Surrogate-model predictions

zinc blende Si0.5Ge0.5 (space group F-43m, #216), Ga–Zn defect pair (Ga_{Si}–Zn_{Si}), alloy with ordered site occupancy; ML-DFT-HSE06; complex binding energy (positive if bound) for Ga_{Si}[-1] + Zn_{Si}[-2] → (Ga_{Si}–Zn_{Si})[-3] -0.62 eV
h-BN, Be–O defect pair (Be_{i}–O_{i}); ML-predicted DFT-HSE06; complex binding energy (positive if bound) for Be_{i}[+2] + O_{i}[0] → (Be_{i}–O_{i})[+2] 1.05 eV